Machine-learning estimates, not calculations

Q: What does ML-estimated hybrid DFT (HSE06) give for a complex of arsenic at the oxygen position and titanium at the hafnium position in monoclinic hafnia (remark: shallow levels aren't counted)?
A: The (2-/1-) level relative to the valence band maximum is 4.3 eV.